Machine-learning estimates for known or invented materials (not first-principles results)

Task: estimate the ML-DFT (r2SCAN) result for intermetallic SmAu2Sn (Fm-3m).
Answer: DOS at the Fermi level (SOC included) 0.348 per eV per atom

Task: estimate the ML-DFT (r2SCAN) result for intermetallic SrCa2PrCu (Cmce).
Answer: bulk resistivity × electron mean free path 30.4 ×10⁻¹⁶ Ω m²

Task: estimate the ML-hybrid DFT (HSE06) result for intermetallic Na6ZnSn2 (C2/m).
Answer: estimated direct gap Eg^dir 0.47 eV

Q: What does ML-r²SCAN+rVV10 with HSE06 band edges give for Hg on the Li site in LiHgGaSe3 (lithium mercury gallium selenide) (I4/mmm) (under the most favorable growth conditions for the defect) (remark: further charges may be stable)?
A: The formation energy (charge 0, Fermi level at VBM) is 0.51 eV.

Task: estimate the ML-r²SCAN+rVV10 result for La7AsS5 (Cmcm).
Answer: absorptive part of the interband relative permittivity at 1.5 eV 7.4

Task: estimate the ML-DFT (r2SCAN) result for FeCo2Be (I-4m2).
Answer: transport spin polarization 68 %

Task: estimate the ML-r²SCAN+rVV10 result for Y8Te3Se3S (R-3m).
Answer: lightness (L*) 72.1

Q: What does ML-DFT (r2SCAN) give for K2NbO3 (potassium niobium oxide) (Fddd)?
A: The amorphous limit of the lattice thermal conductivity is 0.805 W/m·K.

Q: What does ML-r²SCAN+rVV10 give for PtAuTe4 (platinum gold telluride) (C2/m)?
A: The absorptive part of the interband relative permittivity at 1 eV is 62.

Task: estimate the ML-DFT (r2SCAN) result for intermetallic Sr2Rh3InSn4 (P-4m2).
Answer: avg. Im ε_inter for λ from 800 to 2500 nm 32.2

Task: estimate the ML-DFT (r2SCAN) result for oP10-FeB4.
Answer: vibrational free energy at 600 K 40 meV atom⁻¹

Q: What does ML-r²SCAN+rVV10 and r²SCAN give for Mg2Ga2Se4S (P-3m1)?
A: The summed IR intensity ΣI_IR is 2815 km/mol.

Q: What does ML-DFT (r2SCAN) give for SrCaCu2GeSb (P1)?
A: The Pugh's ratio B/G is 1.72.

Q: What does ML-r²SCAN+U give for Be2NiAl2ZrO8 (P2_1/m)?
A: The volume magnetization μ0M is 0.001 T.

Q: What does ML-r²SCAN+rVV10 with HSE06 band edges give for the TaN (11-20) (P-62m)/BaSnO3 (100) interface, coincidence cell 2 (remark: this method failed a lab check)?
A: The Schottky barrier Φp is 2.51 eV.

Q: What does ML-DFT (r2SCAN) give for La2HfN3 (lanthanum hafnium nitride) (P-3m1)?
A: The ε1 at 633 nm is 2.6.

Task: estimate the ML-r²SCAN shifted to the HSE06 gap result for Na2YScS4 (sodium yttrium scandium sulfide) (P2/m).
Answer: theoretical maximum power conversion efficiency of a 0.5 μm thick solar cell from direct absorption 1.2 %

Task: estimate the ML-DFT (r2SCAN) result for ZrIrP (zirconium iridium phosphide) (Pnma).
Answer: density 11.4 g/cm³

Task: estimate the ML-DFT (r2SCAN) result for Mn2Ni3Rh3 (Pmmm).
Answer: transverse sound velocity 3.09 km s⁻¹

Q: What does ML-DFT (r2SCAN) give for LaSbSnO6 (P-31c)?
A: The highest infrared intensity among the vibrational modes is 2230 km/mol.

Task: estimate the ML-DFT (r2SCAN) result for MnTa6S8 (manganese tantalum sulfide) (R-3).
Answer: atomic volume 17.9 Å³/atom

Q: What does ML-DFT (r2SCAN) give for Gd2Mo2W2O15 (gadolinium molybdenum tungsten oxide) (P-1)?
A: The electron density-of-states effective mass is 7.2 m_0.

Task: estimate the ML-DFT (r2SCAN) result for intermetallic Ti2TaPd3 (Immm).
Answer: reflectance at 550 nm 54.8 %

Task: estimate the ML-DFT (r2SCAN) result for intermetallic Cu2NiIr2Ru2 (Pmmm).
Answer: absorptive part of the interband relative permittivity at 3 eV 17.6